Predictions of a model fitted to DFT for known or invented materials

a-Ge0.31Te0.53S0.16 by ML-r2SCAN with HSE06's shift (remark: a learned potential made the glass; this method failed a lab check) -> predicted optical band gap (Tauc) 0.6 eV
Pd in W at 550 K by ML-r2SCAN -> grain boundary segregation free energy -1.5 eV
GdZrO3 (gadolinium zirconium oxide) (space group Pnma, no. 62), (210) surface plane by ML-RPBE -> N adsorption energy (RPBE) -1.2 eV
Ti3V3Pd2 (space group R32) by ML-r2SCAN -> shear modulus μ 75 GPa